The following values are all machine-learning estimates of the named functional's results, rather than calculations or measurements. Some random noise has been added.

When the chromium–oxygen complex (Cr_i–O_i) in wurtzite BeO is treated with ML-predicted HSE06, the binding energy of the complex (positive means attraction) for neutral pair from neutral constituents is about 4.9 eV.
Entry for the La_Zr-O_i associate in zircon (ZrSiO4): ML-predicted HSE06 pairing energy for neutral defects (energy cost of separating the pair) = 0.9 eV.
ML-predicted HSE06 predicts the E_bind (positive means attraction) for neutral defects for a vacancy of Sn next to Br on O's site in rutile SnO2 (P42/mnm) to be 6.7 eV.
In this work, the complex binding energy for neutral defects (positive = bound) for Nb on Zn's site next to P on Zn's site in ZnTe (F-43m) at the ML-predicted HSE06 level is 0.9 eV.
